Predictions of a model fitted to DFT for possibly hypothetical materials (not calculations)

Q: What does ML-r2SCAN+rVV10 shifted to the HSE06 gap give for GdNa$_{3}$I$_{3}$Br$_{3}$ (#8)?
A: The coefficient of direct absorption for 589 nm light is 0.0 per μm.